Throughout this document, values are a machine-learned model's estimates of what the named functional would produce, not calculations or measurements. Some random noise has been added.

If you need the association energy (energy released on pairing, with all species neutral) for a pair of adjacent defects in BAs (F-43m) comprising a single Cl interstitial and a single Li interstitial, ML-HSE06 gives 1.3 eV.
With ML-HSE06, the defect-pair binding energy (all species neutral, positive for attraction) for the first-neighbour pair formed by interstitial S and the vanadium interstitial in GeO2 (P3121) is 4.37 eV.
Checked the ML-HSE06 binding energy (separated minus paired, all defects neutral) for the nearest-neighbour configuration of Mg occupying one Mo site and the Se-on-S substitution in monolayer MoS2 and got about 0.6 eV.
The ML-HSE06 value of the neutral-state binding energy for one Ag atom in an interstitial position in the first coordination shell of Se substituting for O in quartz-type GeO2 is 0.07 eV.
With ML-HSE06, the defect binding energy (pair and separate parts all uncharged, positive means bound) for a complex of the B interstitial and Si at a site normally held by In at nearest-neighbour separation in crystalline InGaZnO4, with Ga and Zn ordered in rows is -0.2 eV.
Applied to the Au interstitial adjacent to Bi at a site normally held by O in SiO2 (P3221) (remark: all defects neutral), ML-HSE06 gives the binding energy as about 0.7 eV.
For cubic BN with O at an interstitial site sitting right next to one C atom in place of a host B atom (remark: all defects neutral), the pairwise binding energy at the ML-HSE06 level of theory is about 4.26 eV.
Question: For rhombohedral LaAlO3 with the W interstitial sitting right next to a single B interstitial, what is the defect-pair binding energy (all species neutral, positive for attraction) in ML-HSE06? Answer: about 2.1 eV.
The ML-HSE06 data give the defect-pair binding energy for Sb at a site normally held by C with an interstitial Sc atom as its nearest neighbour in 3C-SiC (remark: all defects neutral) as about 0.00 eV.
We report the ML-HSE06 complex binding energy (sum of the two neutral formation energies minus that of the neutral pair) for the nearest-neighbour configuration of one Mn atom in place of a host W atom and Zr on the W sublattice in WSe2 (P63/mmc) as 0.6 eV.
Modelling Sc occupying one Ge site with substitutional Bi on the O site as its nearest neighbour in GeO2 (P42/mnm) with ML-HSE06, one finds that the binding energy (separated minus paired, all defects neutral) is about 1.8 eV.
Question: For the 1NN complex of interstitial B with the Mn_i defect in GaP (F-43m), what is the neutral binding energy (referenced to the two isolated neutral defects, positive if pairing is favoured) in ML-HSE06? Answer: 2.8 eV.
At the ML-HSE06 level, the pairing energy (isolated neutral defects minus neutral pair, positive if bound) for the nearest-neighbour pair of a vacancy left by a missing Te atom and the Mn-on-Cd substitution in CdTe (F-43m) is about 0.1 eV.
